Surrogate-model predictions (not simulated directly):

Within ML-HSE06, CaPtF₆ (calcium hexafluoroplatinate) (space group R3̄, no. 148) is found to have an estimated bandgap of 4.9 eV.
Within an ML model of an optimally tuned hybrid with spin-orbit coupling, CdIn₂S₄ (cadmium indium sulfide) (space group Cmmm, no. 65) is found to have an estimated bandgap of 1.8 eV.
Within ML-HSE06, Sr2CoRh3O12 (space group C2/m) is found to have an estimated bandgap of 0.1 eV.
Within ML-HSE06, CaLa₂Re₄O₁₂ (space group Pmm2, no. 25) is found to have an estimated bandgap of 2.3 eV.
Within ML-HSE06, MgV₂O₄ (space group P1, no. 1) is found to have an estimated bandgap of 2.5 eV.
BaZn (space group P212121) was studied in ML-HSE06, where its estimated bandgap equals 0.0 eV.
Within ML-G0W0 with spin-orbit coupling, K₂MoO₄ (dipotassium molybdate) (space group Fd3̄m, no. 227) is found to have an estimated bandgap of 7.5 eV.
KAu₃GeS₄ (space group Pbca, no. 61) was studied in ML-HSE06, where its estimated bandgap equals 2.7 eV.